Estimates, from a fitted model

Columns: ML-estimated elastic constant C11 [GPa]; ML-estimated enthalpy of formation ΔH_f [eV/atom]; ML-estimated thermal conductivity [W/mK]
GdNiAsSe = 145, -1.17, 4.79
NbTiFe = 263, -0.20, 15.0
Al0.5F0.5 = 130, -2.57, 5.6
F2 = 6.3, -0.22, 2.33
SiS2O8 = 107, -1.79, 4.28
Rb3MnNiF9 = 61, -2.76, 1.23
Zn2Sb [P63/mmc] = 78, -0.03, 19.0
Ti4AuCa = 134, -0.18, 9.7
ScAsO4 = 288, -2.58, 9.3
MnNi3Sn = 195, -0.24, 16.2
KRbBr2 = 34.1, -2.03, 2.06
Sc0.05In0.95P = 95, -0.38, 15.5
CoNiRu = 332, 0.04, 46.3
Cs0.3Rb0.7 = 3.60, -0.03, 27.0
InGa2As3 = 110, -0.37, 9.0
KCl0.57Br0.43 [Fm-3m] = 37.9, -2.17, 3.31